At the ML-r²SCAN level, Co4GeSi [P3m1] shows an enthalpy of formation of -0.11 eV per atom.